Estimated by a model fitted to DFT

Task: estimate the ML-predicted HSE06 result for a complex of Mo at a site normally held by Ga and the Cu-on-Ga substitution at nearest-neighbour separation in ZB GaAs.
Answer: complex binding energy, Cu_Ga(-1) + Mo_Ga(+2) → Cu_Ga–Mo_Ga(+1) 0.76 eV

Q: What does surrogate HSE06 give for Mo in interstitial configuration carrying total charge +4 in GaN in P63mc (wurtzite)?
A: The migration enthalpy is 1.8 eV.

Q: What does surrogate HSE06 give for a lithium interstitial beside a carbon interstitial in diamond cubic Si in Fd-3m (remark: shallow levels aren't counted)?
A: The transition level above valence band (0/-1) is 1.05 eV.

Q: What does ML-HSE06 give for the C_O-Na_Hf complex in HfZrO4 in Pc (an ordered alloy)?
A: The neutral-state association energy is 7.49 eV.

Task: estimate the estimated HSE06 result for a complex of Mn substituting for Si and a Sb_Si substitution in orthorhombic Si2N2O.
Answer: neutral complex dissociation energy 2.9 eV

Q: What does ML-predicted HSE06 give for a nitrogen interstitial beside a chromium interstitial in wurtzite AlN (remark: shallow levels aren't counted)?
A: The location of ε(+2/+1) above the valence band edge is 1.37 eV.

Q: What does surrogate HSE06 give for a complex of a Si atom occupying a Se site and substitutional Sn on the Zn sublattice in zinc-blende ZnSe (remark: shallow levels aren't counted)?
A: The ε(+2/+1) referenced to the valence band edge is 0.28 eV.

Task: estimate the ML-HSE06 result for a complex of fluorine substituting for carbon and magnesium at a silicon site in 4H-SiC.
Answer: complex binding energy with E_F at the valence band's top 2.17 eV

Q: What does surrogate HSE06 give for a complex of Ag at a Mo site and a Ni atom at an interstitial site in 2H-MoS2 in P63/mmc (remark: shallow levels aren't counted)?
A: The transition level above valence band (0/-1) is 0.54 eV.

Q: What does estimated HSE06 give for the nearest-neighbour pair of a single Ca atom replacing Ce and one Cl atom in an interstitial position in ceria (CeO2)?
A: The complex binding energy for total charge -2 is 0.74 eV.

Task: estimate the ML-predicted HSE06 result for one C atom in place of a host Hf atom directly beside an interstitial Be atom in monoclinic HfO2.
Answer: binding energy at E_F = the host's own trapped hole's level 0.6 eV

Q: What does ML-estimated HSE06 give for substitutional O on the P site adjacent to W substituting for Ga in zinc-blende GaP?
A: The binding energy for all-neutral constituents is 1.41 eV.

Task: estimate the surrogate HSE06 result for the 1NN complex of Mg at a site normally held by Zn with K occupying one Ga site in InGaZnO4 in P2/m (an ordered alloy) (remark: shallow levels aren't counted).
Answer: +1/0 level below the conduction band minimum 2.6 eV

Q: What does surrogate HSE06 give for the Sn_Al-Ti_Al pair in alpha-Al2O3?
A: The charge-conserving binding energy for Sn_Al(-1) + Ti_Al(0) → Sn_Al–Ti_Al(-1) is 0.5 eV.

Q: What does ML-r2SCAN give for vacancy-assisted As on Y sites (with V_Y) in charge state -1 in Y2O3 in Ia-3 (bixbyite)?
A: The kinetic barrier to long-range diffusion is 2.85 eV.

Q: What does surrogate HSE06 give for an In_W substitution next to Si in place of one W atom in tungstenite (WS2) in P63/mmc?
A: The complex binding energy with E_F at the conduction band's bottom is -1.3 eV.